Machine-learning estimates for known or invented materials (not first-principles results):

[ML-HSE06] O6 Rb1 Rh1 S1 (P312, No. 149): predicted band gap = 1.54 eV